Task: estimate the ML-r2SCAN result for KGeClF₂ (P2₁/m, No. 11).
Answer: rigidity modulus 8.5 GPa